According to an ML model of a learned potential, amorphous Y0.53Ga0.47O1.5 has a mass per unit volume of 4.74 g/cm^3.
At the ML model of a learned potential level, amorphous S56Si44 shows a mass per unit volume of 1.82 g/cm^3.
According to an ML model of a learned potential, amorphous Si47Y27Mg17Ti9 oxide has a mass per unit volume of 3.38 g/cm^3.
According to an ML model of a learned potential, amorphous As26Ge10Sb29Se11Te24 has a mass per unit volume of 5.47 g/cm^3.